Calculated results with some random noise added

Crystal & System & Theory & Remark & Result \\
\hline
theta-Al2O3 & V_Al vacancy next to an extra, interstitial hydrogen atom & approximate HSE06 & - & neutral-state association energy 6.09 eV \\
monoclinic HfO2 & Ta on Hf's site next to interstitial N & approximate HSE06 & Ta_Hf–N_i(-2) can rearrange into a lower defect; Ta_Hf–N_i can rearrange into a lower defect & 0/-2 charge-state transition energy above the VBM 3.52 eV \\